Estimated by a model fitted to DFT

## cubic ZnTe (space group F-43m), Va_Zn-mediated Ta_Zn diffusion, zinc-blende, singly positive
estimated DFT (r2SCAN) results
migration barrier: 1.59 eV

## cubic Ge (space group Fd-3m), Pd interstitial migration, diamond-cubic, singly positive
ML-estimated hybrid DFT (HSE06) results
migration barrier: 0.15 eV

## cubic Cu₂O (space group Pn-3m), Be interstitial migration, cuprite, doubly positive
ML-estimated DFT (r2SCAN) results
migration barrier: 0.59 eV

## rhombohedral LaAlO₃ (space group R-3c), S interstitial migration, rhombohedral, doubly negative
ML-estimated hybrid DFT (HSE06) results
migration barrier: 1.25 eV

## rhombohedral LiTaO₃ (space group R3c), Y interstitial migration, rhombohedral, singly positive
estimated hybrid DFT (HSE06) results
migration barrier: 1.67 eV

## hexagonal TaN (space group P-6m2), Va_N-mediated Cd_N diffusion, WC-type
estimated DFT (r2SCAN) results
migration barrier: 4.82 eV

## hexagonal ZnO (space group P6₃mc), Co interstitial migration, wurtzite, singly positive
ML-predicted hybrid DFT (HSE06) results
migration barrier: 0.63 eV

## CdTe (space group F-43m), Co migration by the interstitial mechanism, zinc-blende, charge -1
ML-estimated DFT (r2SCAN) results
migration barrier: 0.56 eV

## tetragonal SnO₂ (space group P4₂/mnm), Va_O-mediated Br_O diffusion, rutile, triply positive
ML-estimated hybrid DFT (HSE06) results
migration barrier: 2.23 eV

## orthorhombic NiSi (space group Pnma), Va_Si-mediated W_Si diffusion, orthorhombic
ML-DFT (r2SCAN) results
migration barrier: 1.82 eV

## Au (space group Fm-3m), In migration by the vacancy mechanism, fcc, on Au's site, paired with a vacancy of Au
surrogate DFT (r2SCAN) results
migration barrier: 0.89 eV

## cubic Y₂O₃ (space group Ia-3), N interstitial migration, bixbyite, singly negative
estimated hybrid DFT (HSE06) results
migration barrier: 1.63 eV

## cubic Si (space group Fd-3m), W interstitial migration, diamond-cubic, net charge 0
estimated DFT (r2SCAN) results
migration barrier: 1.74 eV

## hexagonal SiC (space group P6₃mc), Va_C-mediated Mo_C diffusion, 4H, doubly positive
ML-hybrid DFT (HSE06) results
migration barrier: 5.74 eV

## orthorhombic Si₂N₂O (space group Cmc2₁), Ru interstitial migration, orthorhombic, singly positive
ML-DFT (r2SCAN) results
migration barrier: 0.65 eV

## tetragonal GeO₂ (space group P4₂/mnm), La interstitial migration, rutile, triply positive
estimated DFT (r2SCAN) results
migration barrier: 2.02 eV

## cubic ZnS (space group F-43m), Va_Zn-mediated W_Zn diffusion, zinc-blende, net charge 0
ML-estimated hybrid DFT (HSE06) results
migration barrier: 1.92 eV

## C (space group Fd-3m), Si migration by the interstitial mechanism, diamond-cubic, charge +4
ML-estimated DFT (r2SCAN) results
migration barrier: 2.97 eV

## cubic BAs (space group F-43m), H interstitial migration, zinc-blende, singly positive
ML-DFT (r2SCAN) results
migration barrier: 0.61 eV

## cubic Sc₂O₃ (space group Ia-3), Fe interstitial migration, bixbyite, net charge 0
ML-DFT (r2SCAN) results
migration barrier: 0.92 eV

## Y3Al5O12 (space group Ia-3d), In migration by the interstitial mechanism, garnet, charge +3
surrogate DFT (r2SCAN) results
migration barrier: 0.93 eV

## cubic GaSb (space group F-43m), Ta interstitial migration, zinc-blende, doubly positive
surrogate hybrid DFT (HSE06) results
migration barrier: 1.57 eV

## tetragonal ZrSiO₄ (space group I4₁/amd), Nb interstitial migration, zircon-type, doubly positive
ML-DFT (r2SCAN) results
migration barrier: 0.58 eV

## hexagonal MoS₂ (space group P6₃/mmc), Bi interstitial migration, bulk 2H, triply positive
estimated DFT (r2SCAN) results
migration barrier: 1.55 eV

## hexagonal WS₂ (space group P6₃/mmc), Cr interstitial migration, bulk 2H, doubly positive
surrogate DFT (r2SCAN) results
migration barrier: 0.99 eV

## YOF (space group R-3m), Sn migration by the interstitial mechanism, rhombohedral, charge 0
estimated DFT (r2SCAN) results
migration barrier: 1.36 eV

## tetragonal SnO (space group P4/nmm), As interstitial migration, tetragonal, triply positive
estimated hybrid DFT (HSE06) results
migration barrier: 1.03 eV

## cubic TiN (space group Fm-3m), Va_N-mediated La_N diffusion, rock-salt
surrogate DFT (r2SCAN) results
migration barrier: 4.26 eV

## Ga2O3 (space group C2/m), W migration by the interstitial mechanism, β-phase, charge +2
estimated DFT (r2SCAN) results
migration barrier: 1.2 eV

## tetragonal ZrO₂ (space group P4₂/nmc), He interstitial migration, tetragonal, net charge 0
ML-predicted hybrid DFT (HSE06) results
migration barrier: 1.16 eV

## tetragonal TiO₂ (space group P4₂/mnm), Ni interstitial migration, rutile, triply positive
surrogate DFT (r2SCAN) results
migration barrier: 0.96 eV

## monoclinic InGaZnO₄ (space group P2/m), Te interstitial migration, ordered crystalline, doubly positive
ML-estimated hybrid DFT (HSE06) results
migration barrier: 1.2 eV